| crystal | symmetry | system | method | remark | result |
|---|---|---|---|---|---|
| CsCl-type YAg | - | - | ML-r2SCAN | - | room-temperature resistivity 19.7 μΩ-cm |
| Ba2Ta2O7 | Fd-3m | - | ML-r2SCAN | - | effective mass of electrons 0.60 mₑ |
| FeRu₇ intermetallic | #187 | V_Ru⁰, ruthenium-rich environment | ML-r2SCAN | - | formation energy E_f 2.46 eV |
| iridium(001) bonded to strontium fluoride (110) | - | - | ML-r2SCAN+rVV10 with HSE06 band edges | - | electron Schottky barrier 4.50 eV |
| β-Al₀.₇₅Ga₁.₂₅O₃/β-Al₀.₇₅In₀.₅Ga₀.₇₅O₃ interface, pseudomorphic on β-Ga₂O₃(001) | - | - | an ML model of a dielectric-dependent hybrid+SOC | this method failed a lab check | valence band offset (β-Al₀.₇₅Ga₁.₂₅O₃ relative to β-Al₀.₇₅In₀.₅Ga₀.₇₅O₃) -0.18 eV |
| In₂Bi₂Se₃S₃ | #64 | - | ML-HSE06+D3 | - | predicted band gap E_g 1.60 eV |
| Cs3Fe2F8 | C2/m | - | ML-HSE06 | - | predicted band gap E_g 0.06 eV |
| Cs9K3Cl8O2 | P-1 | - | ML-r2SCAN | - | effective mass of electrons 0.46 mₑ |